# Values estimated by a neural network for known or invented materials

When a Gd_Ca center in tricalcium phosphate (R-3m, #166) (optimal growth conditions for forming the defect) is calculated with ML-r2SCAN with HSE06 band edges (remark: further charges may be stable), the formation energy with the Fermi level at midgap is -0.16 eV.
When a Se_S center in Sc4SeS5 (C2/m, #12) (optimal growth conditions for forming the defect) is calculated with ML-r2SCAN with HSE06 band edges (remark: further charges may be stable), the formation energy with the Fermi level at midgap is -0.09 eV.
When interstitial H in AgBiP2Se6 (R-3) (in the growth that favours it most) is calculated with ML-r2SCAN+rVV10 with HSE06 band edges (remark: further charges may be stable), the formation energy with the Fermi level at midgap is 1.29 eV.
When a Ge_Al center in AlTlGeS3 (P2_1/m, #11) (optimal growth conditions for forming the defect) is calculated with ML-r2SCAN with HSE06 band edges (remark: further charges may be stable), the formation energy with the Fermi level at midgap is 0.46 eV.